Surrogate-model predictions

We ran surrogate r²SCAN+rVV10 on a Co(0001)/MnP-type PdSi(011) stack (remark: this method has passed no lab check, and failed one on pairs that react) and found that its ideal work of separation is 3.3 J/m^2.

When P6/mmm ZrB2(10-11) on P42/mnm MgF2(110) is calculated with surrogate r²SCAN+rVV10 (remark: this method failed a lab check: work of separation), the ideal work of separation is 0.65 J/m^2.